Estimates from a network trained on simulations for real and hypothetical materials (not calculations).

formula  space group  case  functional  remark  result
triclinic BaCl2O7Si2Y2  P-1  O vacancy  ML-DFT-HSE06  further charges may be stable  acceptor ionization energy (−/0) 6.15 eV
tetragonal CaPZr  I4/mmm  -  ML-DFT-r2SCAN  -  plasma frequency 3.35 eV
rhombohedral MgCN2(11-20)/orthorhombic RuP2(010)  -  -  ML-r²SCAN+rVV10 with HSE06 band edges  -  Ev(MgCN2) - Ev(RuP2) -1.37 eV
hexagonal YCu5(10-10)/tetragonal NdSF(001) interface  -  -  ML-r²SCAN+rVV10 with HSE06 band edges  this method failed a lab check; 4f levels left out  Schottky barrier to the conduction band -0.27 eV
cubic Ba2GeHg  Fm-3m  -  ML-DFT-r2SCAN  -  mean linear CTE at 300 K 21.9 ppm/K
tetragonal In(101)/cubic NaH(100) interface  -  -  ML-r²SCAN+rVV10 with HSE06 band edges  this method failed a lab check  Schottky barrier to the conduction band 2.26 eV
amorphous Zr66As18Ta16 oxide  -  -  ML-r²SCAN+rVV10  a learned potential made the glass  gravimetric density 5.72 g cm⁻³
junction between In0.125Ga0.875As0.1875Sb0.8125 and InAlP (In fraction 0.75) grown on GaSb(001)  -  -  ML-HSE06 + SOC  this method failed a lab check  Ec(In0.75Al0.25P) - Ec(In0.125Ga0.875As0.1875Sb0.8125) 0.11 eV
1L-MoSi2N4 contacted by Pt3Sn(111)  -  -  ML-r²SCAN+rVV10 with HSE06 band edges  this method failed a lab check  Schottky barrier to the conduction band 0.95 eV
triclinic C10H19NO6  P1  migration of the O vacancy, ion charge: -2, path: the easiest  ML-HSE06 on a learned potential's paths  -  E_mig 1.02 eV
amorphous Sb61Al25Sr14 oxide  -  -  ML-DFT-HSE06  a learned potential made the glass  predicted electronic band gap taking tail states into account 3.90 eV
monoclinic Bi2MgS4  C2/m  at T = 300 K  ML-r²SCAN+rVV10  -  lattice thermal conductivity κl in the absence of isotopic disorder 2.17 W/mK